Predictions of a model fitted to DFT for possibly hypothetical materials:

InP0.625As0.375/Zn0.1875Mg0.8125S0.625Te0.375, (001) orientation, at the in-plane lattice constant of In0.375Al0.625As / ML-HSE06+SOC (remark: this method failed a lab check) / ΔE_c (Zn0.1875Mg0.8125S0.625Te0.375 relative to InAs0.375P0.625): 1.00 eV
amorphous Zr–Nb (74 at.% Zr and 26 at.% Nb) / ML-DFT-r2SCAN (remark: a learned potential made the glass) / gravimetric density: 6.94 g/cm^3